Surrogate-model predictions

Within estimated HSE06, the Zn_Si-Cl_i pair in diamond cubic Si (Fd-3m) (remark: shallow levels aren't counted) is found to have an energy of the 0/-1 transition above the valence band top of 0.48 eV. Within ML-predicted r2SCAN, migration of the vanadium interstitial in monoclinic zirconium dioxide (P21/c) (+5 charge state) is found to have a migration barrier of 2.04 eV. Within surrogate HSE06, substitutional C on the La site with a single Cl interstitial as its nearest neighbour in hexagonal La2O3 (remark: shallow levels aren't counted) is found to have a 0/-2 thermodynamic level (from VBM) of 4.1 eV. Li replacing a B atom next to substitutional N on the As sublattice in cubic BAs (F-43m) was studied in ML-HSE06 (remark: shallow levels aren't counted), where its transition level above valence band (-1/-2) equals 0.93 eV.